Predictions of a model fitted to DFT for possibly hypothetical materials (not first-principles results):

We ran an ML model of an optimally tuned hybrid with spin-orbit coupling on Al₂Cd₂CuSiTe₅ (P1) and found that its predicted E_gap is 1.86 eV.
When La₄Pt₃Cu (Pm) is calculated with ML-r2SCAN, the predicted E_gap is 0.00 eV.
When the junction between β-In₀.₅Al₀.₅GaO₃ and β-Ga₀.₇₅Al₁.₂₅O₃, pseudomorphic on β-Al₁.₅Sc₀.₅O₃(010) is calculated with an ML model of a dielectric-dependent hybrid+SOC (remark: this method failed a lab check), the valence band offset of β-Al₀.₅In₀.₅GaO₃ with respect to β-Al₁.₂₅Ga₀.₇₅O₃ is 0.44 eV.
When Al₂Nb₅V (I4/mmm) is calculated with ML-r2SCAN, the G is 52 GPa.
We ran ML-r2SCAN+rVV10 on RbNaSn₂As₂ (P3m1) (evaluated at temperature T = 300 K) and found that its isotopically pure κph is 2.45 W/m·K.
When Y₃O₃TeCl (P1) (evaluated at temperature T = 300 K) is calculated with ML-r2SCAN, the isotopically pure κph is 3.4 W/m·K.
We ran ML-HSEsol on Mg₃Zn₃Sb₁₂AsP₃ (P2₁/c) and found that its E_f is -0.15 eV atom⁻¹.
We ran ML-r2SCAN+rVV10 on non-crystalline B₂O₃-SiO₂-ZrO₂ (31.6 mol% B₂O₃ and 7.9 mol% ZrO₂, balance SiO₂) (remark: a learned potential made the glass) and found that its per-atom formation energy is -2.81 eV atom⁻¹.